Estimates from a network trained on simulations for possibly hypothetical materials:

compound & symmetry & case & functional & electron effective mass m* [m0] \\
\hline
Ti2RhNa2S6 & P-1 & - & ML-r2SCAN & 2.08 \\
In2RuO5 & Pnnm & - & ML-r²SCAN, without spin-orbit coupling, over all directions & 2.8 \\
HfY2Rb2Se6 & C2/m & - & ML-r²SCAN+rVV10 & 0.68 \\
Fe3SbO7 & P-1 & carriers: electrons & ML-HSE06 without spin-orbit coupling, over all directions & 7.1 \\
PrAgS2 & P-421m & - & ML-r²SCAN+rVV10 & 0.45 \\
IrBiSe3 & Pnma & - & ML-r2SCAN & 0.55 \\
Pb22H26O6S & Amm2 & - & ML-r²SCAN+rVV10 & 0.41 \\
Y2WO6 & P2/c & - & ML-r2SCAN & 5.5 \\
Sn2Cu2FeCd2SO10 & P-1 & - & ML-r²SCAN+U & 0.41 \\
NiCuCrCaO6 & P-1 & - & ML-r2SCAN & 5.6 \\
Mo2AgNaCs4F12 & P-1 & - & ML-r2SCAN & 0.76 \\
strontium metaniobate (SrNb2O6) & I4_1/a & - & ML-r²SCAN+rVV10 & 3.5 \\
MoW3Se4S4 & P3m1 & - & ML-r²SCAN+rVV10 & 0.52 \\
VHRh2Se2O4 & I4 & - & ML-r2SCAN & 1.61 \\
NbRb2Se5I & I4mm & - & ML-r²SCAN+rVV10 & 1.07 \\
CaNa4Cl6 & Cmcm & - & ML-r2SCAN & 0.97 \\